Values estimated by a neural network for materials that may not exist (not first-principles results):

Ag9Se2 [Cmc21], Ag and Se on each other's sites, charge: 0
functional: ML-r²SCAN
energy cost of swapping two nearby atoms: 0.9 eV

Y3Rh4Au [R-3m], (0001) surface
functional: ML-r²SCAN
work function φ: 4.3 eV

In0.4375Ga0.5625As/ZnSe on InP(001)
functional: ML-HSE06 with spin–orbit coupling
remark: this method failed a lab check
conduction-band edge of ZnSe above that of In₀.₄₃₇₅Ga₀.₅₆₂₅As: 0.6 eV

PtIn₂ on a ZnO(0001̄) substrate
functional: ML-r²SCAN
interface energy per unit area: 1.2 J m⁻²

(110) AlAs₂O₇Rb surface [P1̄]
functional: an ML model of the study of adsorption in HSE06+D4 (starting from r²SCAN's structures)
energy of adsorption of CO from the D4-corrected HSE06 hybrid functional: -0.5 eV

CaMg₂O₄Sr [P4̄m2]
functional: ML-r²SCAN
predicted band gap: 3.6 eV

Zr₅Si₃ on a H-terminated diamond(001) substrate
functional: ML-r²SCAN
interface energy per unit area: 2.1 J m⁻²

LaRu₂ on a 3C-SiC(001) substrate
functional: ML-r²SCAN
interface energy per unit area: 0.9 J m⁻²